These calculated values have been blurred a little, so none is exact.

When C_Si at the GaP/Si(001) heterointerface (2D concentration of 1.69×10¹⁴ atoms per cm²) is treated with approximate HSE06, the dopant segregation energy (interface minus Si bulk) is -0.35 eV.
[approximate r2SCAN] The E(solute at interface) − E(solute in bulk In₀.₅Ga₀.₅P) for substitutional Zn on the Al, Ga or In site at the In₀.₅Al₀.₅P/In₀.₅Ga₀.₅P(001) heterointerface (2D concentration of 0.78×10¹⁴ atoms per cm²) is about 0.08 eV.
For Sn replacing Al or Ga at the interface of AlAs grown on GaAs(001) (2D concentration of 1.56×10¹⁴ atoms per cm²), the E(solute at interface) − E(solute in bulk AlAs) at the approximate HSE06 level of theory is about 0.08 eV.
Modelling substitutional Ga on Ge or Si sites at the Si₀.₅Ge₀.₅/Si(111) interface (2D concentration of 1.95×10¹⁴ atoms per cm²) (remark: the alloy is an ordered stand-in) with approximate HSE06, one finds that the dopant segregation energy (interface minus Si bulk) is about -0.30 eV.
The entry for substitutional Bi on the N site at the In₀.₂₅Ga₀.₇₅N/GaN(0001) interface (2D concentration of 2.85×10¹⁴ atoms per cm²) records the approximate HSE06 E(solute at interface) − E(solute in bulk In₀.₂₅Ga₀.₇₅N) as about -0.05 eV.
The approximate r2SCAN value of the dopant segregation energy (interface minus Si bulk) for substitutional P on Ge or Si sites at the Si₀.₅Ge₀.₅/Si(001) interface (2D concentration of 0.84×10¹⁴ atoms per cm²) (remark: the alloy is an ordered stand-in) is 0.0 eV.
Note that the approximate r2SCAN E(solute at interface) − E(solute in bulk Al₀.₂₅Ga₀.₇₅As) for substitutional Se on the As site at the Al₀.₂₅Ga₀.₇₅As/GaAs(001) interface (2D concentration of 1.56×10¹⁴ atoms per cm²) is about -0.04 eV.
For the E(solute at interface) − E(solute in bulk In₀.₂₅Ga₀.₇₅N) of Cl as an interstitial at the interface of In0.25Ga0.75N on GaN(0001) (2.85×10¹⁴ per cm²), approximate HSE06 yields -0.25 eV.
For the E(solute at interface) − E(solute in bulk GaAs) for Mg in place of Ga or In at the interface of In0.5Ga0.5P on GaAs(001) (0.78×10¹⁴ per cm²), the approximate r2SCAN value is about -0.1 eV.
Here the dopant segregation energy (interface minus Si bulk) for In in place of Si at the interface of GaP on Si(001) (1.69×10¹⁴ per cm²) is given by approximate HSE06 as about -0.92 eV.
Note that the approximate HSE06 E(solute at interface) − E(solute in bulk Si₀.₇₅Ge₀.₂₅) for interstitial Li at the Si/Si₀.₇₅Ge₀.₂₅(001) interface (2D concentration of 1.66×10¹⁴ atoms per cm²) (remark: the alloy is an ordered stand-in) is about 0.04 eV.
